formula & space group & theory & bulk modulus [GPa] \\
\hline
Y4Hf2NbSbAs6 & Immm & ML-DFT-r2SCAN & 98 \\